In place of calculations or measurements, all entries below give a machine-learned model's estimate of what the named method would yield. Some random noise has been added.

For Ge occupying one Si site at the buried interface of amorphous Ta0.7Ga0.3O2.2-covered Si(001) (remark: an idealized interface; a learned potential made the glass), ML-estimated r2SCAN gives the best-site segregation energy as about 0.0 eV.
Modelling the vanadium interstitial at the interface that SiGe(110) forms with ZrSi2 (remark: an idealized interface) with ML-estimated r2SCAN, one finds that the best-site segregation energy (interface minus semiconductor interior) is -1.9 eV.
This section concerns the C interstitial at the junction of amorphous Al2Hf2O7 and Si(001) (remark: an idealized interface; a learned potential made the glass), whose segregation energy (minimum dopant energy over interface sites minus its energy within the semiconductor) in ML-estimated r2SCAN is about -0.36 eV.
In the ML-estimated HSE06 description of the 1NN complex of Na at a site normally held by Mg with substitutional Pt on the Mg site in rock-salt MgO, the binding energy (separated minus paired, all defects neutral) is 4.6 eV.
Within the ML-estimated HSE06 approximation, the interstitial binding energy (relative to the existing neutral cluster and a distant neutral interstitial, positive if bound) for a single Se2V defect in Si (Fd-3m) with the Pd interstitial attached takes the value about 2.6 eV.
ML-estimated r2SCAN | N at an interstitial site at the buried interface of amorphous Al0.5Ca0.5O0.91N0.23-covered Si3Ge(001) (remark: an idealized interface; a learned potential made the glass) | solute segregation energy (energy with the dopant at its preferred interface site less that with it in the semiconductor) | about -1.9 eV
Note that the ML-estimated r2SCAN interface segregation energy (lowest-energy interface site minus semiconductor bulk site) for the WSi2/SiGe(001) interface with the vanadium interstitial (remark: an idealized interface) is -2.53 eV.
This section concerns Sb occupying one Si site placed at the Ni3Ge-on-Si(110) interface (remark: an idealized interface), whose interface segregation energy (referenced to the dopant inside the semiconductor, negative if the best interface site attracts it) in ML-estimated r2SCAN is -1.0 eV.
The short answer is that the ML-estimated HSE06 neutral-pair binding energy for a complex of H substituting for Ge and Cd at a site normally held by Si at nearest-neighbour separation in SiGe (F-43m) is 2.0 eV.
This section concerns Ca at a site normally held by Ti directly beside the Ru-on-Ti substitution in anatase TiO2, whose neutral-state binding energy in ML-estimated HSE06 is 0.4 eV.
Within the ML-estimated r2SCAN+rVV10 approximation, the work of adhesion (energy per area to part the interface into relaxed surfaces, leaving the impurity where the energy is lower) for a layer of Sn(100) on a substrate of Co-ended CoSi(111) (FeSi structure) with a sheet density of 3.8e14 O atoms per cm² sandwiched between them (remark: this method has passed no lab check, and failed one on pairs that react) takes the value 1.53 J/m2.
The entry for an extra Co atom between lattice sites at the interface that Si(110) forms with IrSn2 (remark: an idealized interface) records the ML-estimated r2SCAN dopant segregation energy (positive if the dopant prefers the semiconductor interior to every interface site) as about -1.8 eV.
The value we adopt for the ML-estimated r2SCAN work of separation after relaxation of Sb(0001) on orthorhombic perovskite-type LaGaO3(120) with F impurities at 5.4e14 cm⁻² where the two meet (remark: not checked against measurements) is 0.7 J/m2.
The ML-estimated HSE06 prediction for the pairing energy (isolated neutral defects minus neutral pair, positive if bound) of the nearest-neighbour configuration of Ru occupying one Ge site and the Re_Ge substitutional defect in SiGe is about 0.7 eV.
